{"formula": "I4/mcm TiSb2(110) on P-4m2 CdZnTe2(100) [zincblende (110)]", "xc": "ML-r2SCAN+rVV10", "remark": "this method failed a lab check", "W_sep [J/m2]": 0.86}
{"formula": "Nb2O5(100) covered by CdCl2(0001)", "xc": "ML-r2SCAN+rVV10", "remark": "this method failed a lab check", "W_sep [J/m2]": 0.25}
{"formula": "ZrSe2(0001) covered by CsF(110)", "xc": "ML-r2SCAN+rVV10", "remark": "this method failed a lab check", "W_sep [J/m2]": 0.22}
{"formula": "MoB2(10-14) covered by MgO(100)", "xc": "ML-r2SCAN+rVV10", "remark": "this method failed a lab check", "W_sep [J/m2]": 1.07}
{"formula": "FeP2(001) covered by Zr(0001)", "xc": "ML-r2SCAN+rVV10", "remark": "this method failed a lab check", "W_sep [J/m2]": 4.57}
{"formula": "Fm-3m LiCl(100) on R-3m CdCl2(0001)", "xc": "ML-r2SCAN+rVV10", "remark": "this method failed a lab check", "W_sep [J/m2]": 0.18}
{"formula": "BaZnO2(0001) covered by Si3Ge(112) [diamond structure (110)]", "xc": "ML-r2SCAN+rVV10", "remark": "this method failed a lab check", "W_sep [J/m2]": 2.27}
{"formula": "CuInSe2(101) covered by ScAlN2(110) [wurtzite (10-10)]", "xc": "ML-r2SCAN+rVV10", "remark": "this method failed a lab check", "W_sep [J/m2]": 1.07}
{"formula": "Cu2ZnSiS4(010) covered by TaSi2(10-11)", "xc": "ML-r2SCAN+rVV10", "remark": "this method failed a lab check", "W_sep [J/m2]": 1.02}
{"formula": "Mo2N(001) covered by GeS(100)", "xc": "ML-r2SCAN+rVV10", "remark": "this method failed a lab check", "W_sep [J/m2]": 1.70}
{"formula": "Fm-3m LaMg3(100) on I4/mmm ZrAl3(001)", "xc": "ML-r2SCAN+rVV10", "remark": "this method failed a lab check", "W_sep [J/m2]": 2.21}
{"formula": "SiGe(110) covered by RbI(110)", "xc": "ML-r2SCAN+rVV10", "remark": "this method failed a lab check", "W_sep [J/m2]": 0.34}
{"formula": "La2Si2O7(011) covered by KF(100), lattice match 2", "xc": "ML-r2SCAN+rVV10", "remark": "this method failed a lab check", "W_sep [J/m2]": 0.70}
{"formula": "AlP(110) covered by Mg(10-10)", "xc": "ML-r2SCAN+rVV10", "remark": "this method failed a lab check", "W_sep [J/m2]": 1.14}
{"formula": "InGaO3(0001) covered by Bi(0001)", "xc": "ML-r2SCAN+rVV10", "remark": "this method failed a lab check", "W_sep [J/m2]": 0.38}
{"formula": "Cu(111) covered by K2O(110), lattice match 2", "xc": "ML-r2SCAN+rVV10", "remark": "this method failed a lab check", "W_sep [J/m2]": 1.14}
{"formula": "Ag(100) covered by LaSn3(110)", "xc": "ML-r2SCAN+rVV10", "remark": "this method failed a lab check", "W_sep [J/m2]": 1.67}
{"formula": "Fm-3m Mg2Sn(110) on P3121 Te(10-10)", "xc": "ML-r2SCAN+rVV10", "remark": "this method failed a lab check", "W_sep [J/m2]": 0.88}
{"formula": "MoO3(100) covered by Sc2C(0001)", "xc": "ML-r2SCAN+rVV10", "remark": "this method failed a lab check", "W_sep [J/m2]": 5.03}
{"formula": "P63/mcm Sc5Ge3(10-10) on Pnma SrCO3(101)", "xc": "ML-r2SCAN+rVV10", "remark": "this method failed a lab check", "W_sep [J/m2]": 1.07}
{"formula": "AlP(111)A covered by YZn(111)", "xc": "ML-r2SCAN+rVV10", "remark": "this method failed a lab check", "W_sep [J/m2]": 2.50}
{"formula": "ZnO(10-10) covered by Nb3Se4(10-10)", "xc": "ML-r2SCAN+rVV10", "remark": "this method failed a lab check", "W_sep [J/m2]": 1.31}
{"formula": "SnO2(100) covered by CoSi(100), lattice match 2", "xc": "ML-r2SCAN+rVV10", "remark": "this method failed a lab check", "W_sep [J/m2]": 1.83}
{"formula": "AgCl(110) covered by GdAlO3(001), lattice match 2", "xc": "ML-r2SCAN+rVV10", "remark": "this method failed a lab check", "W_sep [J/m2]": 1.18}